All results below come from a machine-learned surrogate that estimates what the named method would give; none is a calculation or measurement. Some random noise has been added.

The ML-r²SCAN+rVV10 functional places the relaxed film-substrate work of separation for Al(111) on SrF2(110) with oxygen impurities at 5.7e14 cm⁻² between them (remark: this method failed a lab check: a work of adhesion's change between two substrates) at about 0.8 J m-2.
For the separation energy per unit area (after relaxation, impurity kept on the side that minimizes the energy) for Ni(001) deposited over 0.77 ML of boron on TiO2-terminated BaTiO3(001) (remark: not checked against measurements), the ML-DFT-r2SCAN value is about 2.3 J m-2.
We report the ML-DFT-r2SCAN interfacial work of separation (both surfaces relaxed, impurity retained by the one that binds it more strongly) for a film of Rh(001) on tetragonal zirconia-structured HfO2(001) with a sheet density of 4.7e14 manganese atoms per cm² at the interface (remark: not checked against measurements) as 1.3 J m-2.
This section concerns an interface holding carbon at a coverage of 0.22 ML between Ag(001) and Sr-terminated SrHfO3(010) (remark: not checked against measurements), whose interfacial work of separation in ML-DFT-r2SCAN is 0.14 J m-2.
The ML-r²SCAN+rVV10 value of the relaxed adhesion energy (work per area to split the interface, minimized over which surface keeps the impurity) for La(001) deposited over an amount of carbon equivalent to 1 ML on GaN(11-20) (remark: this method failed its lab check) is 1.6 J m-2.
Next is Pb(111) on V-terminated V2AlC(0001) with 3.2 chlorine atoms per square nanometre trapped beneath the film (remark: this method has passed no lab check, and failed one on pairs that react), where ML-r²SCAN+rVV10 puts the interfacial work of separation at 1.3 J m-2.
ML-DFT-r2SCAN puts the relaxed work of separation for Ta2C(01-11) covered first with carbon at 13.6 atoms per nm² and then with Sr(111) (remark: not checked against measurements) at 1.8 J m-2.
Method: ML-r²SCAN+rVV10; property: impurity-modified work of separation; structure: Sn(100) on KCl(001) with a sheet density of 1.2e15 fluorine atoms per cm² trapped beneath the film (remark: this method failed a lab check: a work of adhesion's change between two substrates); value: 0.38 J m-2.
We consider TiSi-terminated Ti5Si3(10-11) covered first with an amount of nitrogen equivalent to 0.45 ML and then with Cr(110) (remark: not checked against measurements), for which the ML-DFT-r2SCAN interfacial work of separation is 3.47 J m-2.
In the ML-DFT-r2SCAN description of AgMg(110) bonded to LaScO3(100) with 5.5e14 atoms/cm² of chlorine in between (remark: not checked against measurements), the relaxed interfacial work of separation is 1.0 J m-2.
In ML-r²SCAN+rVV10, the relaxed separation work associated with Ta2C(0001) coated with Nb(110), with 12.6 manganese atoms per square nanometre at the boundary (remark: this method has passed no lab check, and failed one on pairs that react) is 5.35 J m-2.
The entry for a layer of TiAl(101) on a substrate of TaB(111) with 9.2 atoms of phosphorus per square nanometre sandwiched between them (remark: this method has passed no lab check, and failed one on pairs that react) records the ML-r²SCAN+rVV10 work of separation as 2.20 J m-2.
The predicted impurity-modified work of separation for the interface between Au(001) and LiYF4(112) containing 1 ML of fluorine (remark: this method failed a lab check: a work of adhesion's change between two substrates), using ML-r²SCAN+rVV10, is about 0.6 J m-2.
If you need the relaxed work of separation (impurity left on the energetically preferred surface) for the RuAl(110)/WC-terminated W2C(110) interface after the addition of titanium at an areal density of 11.3 nm^-2 (remark: this method has passed no lab check, and failed one on pairs that react), ML-r²SCAN+rVV10 gives 4.7 J m-2.
